Estimated by a model fitted to DFT

Y-site Ca neighboring a Ni interstitial defect in bixbyite yttrium sesquioxide was studied in ML-estimated HSE06 hybrid DFT, where its complex binding energy for Ca_Y′ + Ni_i^•• ⇌ (Ca_Y-Ni_i)^• (positive if bound) equals 0.93 eV.
Within estimated HSE06 hybrid DFT, substitutional Na neighboring substitutional Re in diamond (carbon) (remark: shallow levels aren't counted) is found to have a transition level ε(+/2+) measured from the VBM of 1.43 eV.
Within surrogate HSE06 hybrid DFT, N-site As neighboring a Ni interstitial defect in w-aluminium nitride (remark: shallow levels aren't counted) is found to have a transition level ε(+/2+) measured from the VBM of 1.42 eV.
Within ML-estimated HSE06 hybrid DFT, a C interstitial defect neighboring a Cr interstitial defect in polar orthorhombic hafnium(IV) oxide (Pca2_1, no. 29) (remark: shallow levels aren't counted) is found to have a transition level ε(2+/5+) measured from the VBM of 2.73 eV.
Hf migration by the vacancy mechanism in BAs (F-43m) (zinc-blende, on B's site, paired with a vacancy of B, charge -1) was studied in ML-predicted r2SCAN meta-GGA, where its migration barrier equals 3.72 eV.
Within ML-estimated HSE06 hybrid DFT, Ga on Mo's site next to In on Mo's site in 2H-MoS2 (P63/mmc) is found to have a complex binding energy for Ga_Mo′ + In_Mo′′ ⇌ (Ga_Mo-In_Mo)′′′ (positive if bound) of -0.52 eV.
N migration by the interstitial mechanism in Al2O3 (R-3c) (corundum, charge -1) was studied in ML-predicted HSE06 hybrid DFT, where its migration barrier equals 1.92 eV.
Si-site Mo neighboring Si-site Ta in sinoite (disilicon dinitride oxide) was studied in surrogate HSE06 hybrid DFT, where its complex binding energy for Mo_Si^• + Ta_Si^• ⇌ (Mo_Si-Ta_Si)^•• (positive if bound) equals -0.31 eV.